Mg6Ni2Pt in Fmmm was studied in ML-r2SCAN meta-GGA, where its optical absorption per unit volume of a small spherical particle in water between 400 and 700 nm equals 16.8 μm²/μm³.
Within ML-r2SCAN meta-GGA, La6AgAl in I4/mmm is found to have an optical absorption per unit volume of a small spherical particle in water between 400 and 700 nm of 15.7 μm²/μm³.
Y2Ni3AgGe4 in P-4m2 was studied in ML-r2SCAN meta-GGA, where its optical absorption per unit volume of a small spherical particle in water between 400 and 700 nm equals 19.3 μm²/μm³.
Within ML-r2SCAN meta-GGA, UInSm in P-62m is found to have an optical absorption per unit volume of a small spherical particle in water between 400 and 700 nm of 16.1 μm²/μm³.
FeGa2Sn in P4/nmm was studied in ML-r2SCAN meta-GGA, where its optical absorption per unit volume of a small spherical particle in water between 400 and 700 nm equals 9.3 μm²/μm³.
CrGa8 in I4/mmm was studied in ML-r2SCAN meta-GGA, where its optical absorption per unit volume of a small spherical particle in water between 400 and 700 nm equals 5.82 μm²/μm³.
Within ML-r2SCAN meta-GGA, BaSr2Al6 in P6/mmm is found to have an optical absorption per unit volume of a small spherical particle in water between 400 and 700 nm of 18.1 μm²/μm³.
Within ML-r2SCAN meta-GGA, Ta4Al5 in I4/mmm is found to have an optical absorption per unit volume of a small spherical particle in water between 400 and 700 nm of 12.5 μm²/μm³.